monoclinic BaSi(PO4)2 [C2/m], Fe_Si defect | ML-HSE06 (remark: further charges may be stable) | acceptor ionization energy (1−/0): 1.4 eV
a-HfSiO4 covered by Rh3Mo | ML-r²SCAN (remark: a learned potential made the glass; this method failed a lab check) | Φ_m,eff: 4.7 eV
monoclinic ZrAl11Si24(001) [C2] | ML-r²SCAN | surface energy: 1.1 J/m^2
amorphous SiAlYOxNy (Si:Al:Y = 61:32:7, O:N = 70:30) | ML-r²SCAN (remark: a learned potential made the glass) | predicted band gap E_g including band-tail states: 3.6 eV
orthorhombic Ir4Ga8Si [Cmce] | ML-r²SCAN | compression modulus: 166 GPa
ScBiS3 [Pnma] | ML-r2SCANh | static ε_r: 30
Br in Ni at 550 K | ML-r²SCAN | GB segregation free energy: -1.3 eV
amorphous La0.64Si0.3Y0.06O1.65 | an ML model of a learned potential | density (d): 5.3 g/cm³
tetragonal BTiSb(100) [I4/mmm] | ML-r²SCAN | E_vac − E_F: 4.5 eV
PdS2 [C2/c], (100) surface, from the bulk band edges | ML-HSE06 | ionization potential (IP): 6.1 eV
amorphous Si0.39Al0.3La0.22Sr0.09O1.65 | ML-HSE06 (remark: a learned potential made the glass) | predicted band gap E_g including band-tail states: 5.6 eV
cubic Sr4As2Te [Fd-3m] | ML-r2SCAN+rVV10 | formation energy per atom: -1.4 eV/atom
trigonal SrNiCrO6 [P312], at 300 K | ML-r2SCAN+U | lattice thermal conductivity κ_l in the absence of isotopic disorder: 6 W/(m·K)
tetragonal Sc2GaSbSe2 [P4/mmm], Se diffusion via vacancies, path: the easiest | ML-r2SCAN on a learned potential's paths | diffusion barrier: 1.5 eV
triclinic Tm2Cu(TcO4)2(TeO3)2 [P-1], at 300 K | ML-r²SCAN | lattice thermal conductivity κ_l in the absence of isotopic disorder: 2.7 W/(m·K)
orthorhombic CaCuScTeSe2 [Cmcm] | ML-HSE06 | predicted VBM–CBM gap: 1.0 eV